Estimated by a model fitted to DFT

formula & space group & case & functional & remark & result \\
\hline
cubic zinc monosulfide & - & Ni$_{i}$-O$_{S}$ & ML-HSE06 & shallow levels aren't counted & E(2+/+) - E$_{VBM}$ 0.67 eV \\
bixbyite diindium trioxide & Ia$\bar{3}$ & Mn$_{i}$-Ga$_{In}$ & estimated HSE06 & shallow levels aren't counted & E(3+/2+) - E$_{VBM}$ 1.39 eV \\
hexagonal La2O3 & P-3m1 & Mg on La's site next to Sn on La's site & ML-HSE06 & shallow levels aren't counted & E(2+/0) - E$_{VBM}$ 0.77 eV \\
gallium monoarsenide & - & Ta$_{Ga}$-As$_{Ga}$ & surrogate HSE06 & shallow levels aren't counted & E(+/0) - E$_{VBM}$ 0.92 eV \\
diamond cubic Si & Fd-3m & interstitial Fe next to interstitial Fe & surrogate HSE06 & shallow levels aren't counted & E(+/0) - E$_{VBM}$ 0.73 eV \\
α-quartz silicon(IV) oxide & P3$_2$21 & Be$_{i}$-Be$_{i}$ & estimated HSE06 & shallow levels aren't counted & E(2+/0) - E$_{VBM}$ 5.22 eV \\
zinc monoxide & - & Zn$_{i}$-Fe$_{i}$ & ML-estimated HSE06 & shallow levels aren't counted & E(2+/+) - E$_{VBM}$ 2.38 eV \\
4H-carborundum & - & v$_{Si}$-Si$_{C}$ & surrogate HSE06 & shallow levels aren't counted & E(2+/+) - E$_{VBM}$ 0.34 eV \\
2H-tungsten(IV) sulfide & P6$_3$/mmc & N$_{i}$-Be$_{W}$ & ML-estimated HSE06 & shallow levels aren't counted & E(+/0) - E$_{VBM}$ 0.02 eV \\
rutile GeO2 & P42/mnm & Hf on Ge's site next to Se on O's site & estimated HSE06 & shallow levels aren't counted & E(+/0) - E$_{VBM}$ 1.12 eV \\
monoclinic hafnium zirconate & Pc & Zn$_{Hf}$-Ta$_{Hf}$, an ordered alloy & surrogate HSE06 & shallow levels aren't counted & E(3-/5-) - E$_{VBM}$ 5.38 eV \\
cubic calcium difluoride & Fm$\bar{3}$m & Ti$_{Ca}$-Ba$_{Ca}$ & surrogate HSE06 & shallow levels aren't counted & E(+/0) - E$_{VBM}$ 6.38 eV \\
aluminium nitride & - & Ta$_{Al}$-Sr$_{Al}$ & estimated HSE06 & shallow levels aren't counted & E(0/-) - E$_{VBM}$ 4.86 eV \\
monoclinic hafnium(IV) oxide & - & K$_{i}$-C$_{Hf}$ & ML-estimated HSE06 & shallow levels aren't counted & E(3-/4-) - E$_{VBM}$ 5.59 eV \\
β-Si3N4 & P63/m & Zn on Si's site next to a vacancy of N & estimated HSE06 & shallow levels aren't counted & E(+/-) - E$_{VBM}$ 1.25 eV \\
rutile SnO2 & P42/mnm & P on Sn's site next to Si on O's site & estimated HSE06 & shallow levels aren't counted & E(7+/5+) - E$_{VBM}$ 0.66 eV \\
monoclinic ZrO2 & P21/c & Al on Zr's site next to interstitial Cl & ML-estimated HSE06 & shallow levels aren't counted & E(+/0) - E$_{VBM}$ 1.2 eV \\
fluorite ceric oxide & - & Li$_{i}$-Ca$_{Ce}$ & ML-HSE06 & shallow levels aren't counted & E(+/-) - E$_{VBM}$ 0.87 eV \\
magnesium monoxide & - & S$_{O}$-Ge$_{Mg}$ & ML-predicted HSE06 & shallow levels aren't counted & E(2+/0) - E$_{VBM}$ 4.26 eV \\
monoclinic gallium sesquioxide & - & Zr$_{Ga}$-Ta$_{Ga}$ & ML-predicted HSE06 & shallow levels aren't counted & E(2+/+) - E$_{VBM}$ 3.4 eV \\
α-aluminum(III) oxide & - & Ni$_{Al}$-Ba$_{Al}$ & ML-predicted HSE06 & shallow levels aren't counted & E(3-/4-) - E$_{VBM}$ 7.95 eV \\
cubic scandium sesquioxide & Ia$\bar{3}$ & v$_{O}$-La$_{Sc}$ & surrogate HSE06 & shallow levels aren't counted & E(2+/+) - E$_{VBM}$ 3.44 eV \\
C & Fd-3m & interstitial Mn next to interstitial Ni & surrogate HSE06 & shallow levels aren't counted & E(3+/2+) - E$_{VBM}$ 0.19 eV \\
tetragonal hafnium(IV) silicate & I4$_1$/amd & K$_{i}$-Al$_{Hf}$ & estimated HSE06 & shallow levels aren't counted & E(+/0) - E$_{VBM}$ 0.45 eV \\
orthorhombic disilicon dinitride oxide & Cmc2$_1$ & Sc$_{Si}$-C$_{N}$ & surrogate HSE06 & shallow levels aren't counted & E(-/2-) - E$_{VBM}$ 3.71 eV \\
gallium mononitride & - & F$_{i}$-S$_{N}$ & ML-predicted HSE06 & shallow levels aren't counted & E(2+/0) - E$_{VBM}$ 0.26 eV \\
germanium & - & Fe$_{i}$-As$_{Ge}$ & surrogate HSE06 & shallow levels aren't counted & E(2+/+) - E$_{VBM}$ 0.15 eV \\
rhombohedral lanthanum aluminium oxide & - & v$_{O}$-La$_{O}$ & surrogate HSE06 & shallow levels aren't counted & E(3+/2+) - E$_{VBM}$ 3.39 eV \\
zinc monoselenide & - & F$_{i}$-Cu$_{Zn}$ & ML-HSE06 & shallow levels aren't counted & E(-/2-) - E$_{VBM}$ 1.13 eV \\
h-boron nitride & - & Ni$_{i}$-Na$_{i}$ & surrogate HSE06 & shallow levels aren't counted & E(+/0) - E$_{VBM}$ 3.92 eV \\
indium monophosphide & - & v$_{P}$-Ti$_{In}$ & surrogate HSE06 & shallow levels aren't counted & E(0/-) - E$_{VBM}$ 1.16 eV \\